In place of calculations or measurements, all entries below give a machine-learned model's estimate of what the named method would yield. Some random noise has been added.

Going by ML-r2SCAN, the interface segregation energy for one Sn atom in place of a host Si atom at the TiNi3/Si(111) interface (remark: an idealized interface) should be about -0.82 eV.
For the interfacial work of separation of K(110) on LaB6(111) (calcium hexaboride structure) with an amount of Zr equivalent to 4.00 ML trapped beneath the film (remark: this method has passed no lab check, and failed one on pairs that react), ML-r2SCAN+rVV10 yields 0.60 J/m2.
The short answer is that the ML-HSE06 pairing energy (isolated neutral defects minus neutral pair, positive if bound) for the 1NN complex of H at a site normally held by Ge with an interstitial Co atom in germanium is 2.6 eV.
The ML-r2SCAN value of the energy of segregation (dopant at the optimal interface site minus dopant in the semiconductor) for the Cr_i defect where Hf meets Si(110) (remark: an idealized interface) is -2.7 eV.
Checked the ML-r2SCAN work of separation for the interface between Cr(110) and Y2O3(110) (bixbyite structure) containing S at 0.25 monolayer coverage (remark: not checked against measurements) and got 0.5 J/m².
With the ML-r2SCAN functional, the interfacial work of separation (both surfaces relaxed, impurity retained by the one that binds it more strongly) for the In(101)/C40-type TaSi2(11-21) interface with 6.9e14 atoms/cm² of C (remark: not checked against measurements) works out to 1.2 J/m².
In this work, the binding energy (neutral pair relative to its separate neutral parts, positive if bound) for interstitial C taken up by the V_Hf defect in monoclinic HfO2 at the ML-HSE06 level is 7.9 eV.
Density functional theory with ML-r2SCAN+rVV10 puts the interfacial work of separation for the Cu(111)/anti-anatase-type Mo2N(001) interface with F impurities at 1.1e15 cm⁻² (remark: this method has passed no lab check, and failed one on pairs that react) at about 1.4 J/m².
The ML-r2SCAN data give the interface segregation energy (referenced to the dopant inside the semiconductor, negative if the best interface site attracts it) for B on the Si sublattice at the plane of contact between Mo and Si(111) (remark: an idealized interface) as about -0.88 eV.
The value we adopt for the ML-r2SCAN segregation energy (dopant energy at the best interface site minus that inside the semiconductor) of Sb on a host lattice site at the boundary between SiGe(110) and a film of Ru (remark: an idealized interface) is about -1.14 eV.
The ML-HSE06 pair stabilization energy (energy saved by combining two neutral defects into a neutral complex) for substitutional Li directly beside Cu occupying one Si site in Si (Fd-3m) is about 1.4 eV.
The short answer is that the ML-r2SCAN bulk-to-interface transfer energy (dopant energy at the best interface site minus that in the semiconductor) for the Co_i defect where Bi meets Si(001) (remark: an idealized interface) is -1.3 eV.
